Machine-learning estimates, not calculations

Calculations on the body-centered cubic Li(100)/NaCl-type TbAs(100) interface with ML-predicted r2SCAN+rVV10 yield a work per unit area to separate the interface into two free surfaces of 1.4 J/m².
With ML-predicted r2SCAN+rVV10, we obtain for a film of Pd(111) on α-MoB-structured WB(112) (remark: this method has passed no lab check, and failed one on pairs that react) a reversible work per unit area to separate the interface into two free surfaces of 4.1 J/m².
With ML-predicted r2SCAN+rVV10, we obtain for the cubic Cu3Au(111)/body-centered cubic Nb(110) interface a work per unit area to separate the interface into two free surfaces of 3.7 J/m².
With ML-predicted r2SCAN+rVV10, we obtain for Fm-3m TaC(100) on Pmn21 Cu3PSe4(010) (remark: this method failed a lab check: work of separation) a work per unit area to separate the interface into two free surfaces of 1 J/m².
With ML-predicted r2SCAN+rVV10, we obtain for the cubic TiC(100)/cubic SrTe(100) interface (remark: this method failed a lab check: work of separation) a work per unit area to separate the interface into two free surfaces of 0.5 J/m².
With ML-predicted r2SCAN+rVV10, we obtain for the β-Co(111)/triclinic CaGe2O5(010) interface (remark: this method failed a lab check: work of separation) a work per unit area to separate the interface into two free surfaces of 1.4 J/m².
With ML-predicted r2SCAN+rVV10, we obtain for the hexagonal MoC(11-20)/cubic Mo3Ga(100) interface a work per unit area to separate the interface into two free surfaces of 5.5 J/m².
With ML-predicted r2SCAN+rVV10, we obtain for the body-centered cubic Na(110)/rhombohedral Sb(0001) interface a work per unit area to separate the interface into two free surfaces of 0.7 J/m².
Calculations on the tetragonal NbAs(101)/tetragonal TaP(103) interface with ML-predicted r2SCAN+rVV10 yield a work per unit area to separate the interface into two free surfaces of 2.1 J/m².
Calculations on a film of Os(0001) on B-terminated aluminium diboride-structured VB2(0001) with ML-predicted r2SCAN+rVV10 (remark: this method has passed no lab check, and failed one on pairs that react) yield a reversible work per unit area to separate the interface into two free surfaces of 4.6 J/m².
Calculations on Fm-3m Au(110) on P63/mmc Zr(10-10) with ML-predicted r2SCAN+rVV10 yield a work per unit area to separate the interface into two free surfaces of 3.8 J/m².
Calculations on the cubic BaNbO3(100)/B2 TmTl(110) interface with ML-predicted r2SCAN+rVV10 yield a work per unit area to separate the interface into two free surfaces of 1.9 J/m².